Output of a DFT surrogate (not calculations)

Calculations on Mn vacancy in MnC4H2N8·6H2O (P-1) (in the growth that favours it most) with ML-r²SCAN with HSE06 band edges (remark: further charges may be stable) yield a formation energy for EF in the middle of the band gap of 1.42 eV.

Calculations on the point defect Hᵢ in Mg₃P₄Y₂ (P2/m, No. 10) with an ML model of the study of a defect (r²SCAN, against HSE06's band edges) (remark: further charges may be stable) yield a defect formation energy at mid-gap under the most favorable growth conditions of 0.98 eV.

With an ML model of the study of a defect (r²SCAN+rVV10, against HSE06's band edges), we obtain for the point defect F(Te) in ordered CdTe₀.₅Se₀.₅ (P4̄m2, No. 115) (remark: further charges may be stable) a defect formation energy at mid-gap under the most favorable growth conditions of 0.88 eV.

With an ML model of the study of a defect (r²SCAN, against HSE06's band edges), we obtain for the point defect Hᵢ in PdSe (P4₂/mbc, No. 135) (remark: further charges may be stable) a defect formation energy at mid-gap under the most favorable growth conditions of 0.48 eV.